# A fitted model's guesses (not first-principles results)

crystal, functional, remark, Ec − EF at the interface [eV]
ML BiOBr on a Ti(0001) electrode, ML-r2SCAN+rVV10 with HSE06 band edges, this method failed a lab check, -0.28
ML WSSe (S side down) on a Sb(0001) electrode, ML-r2SCAN+rVV10 with HSE06 band edges, this method failed a lab check, 0.26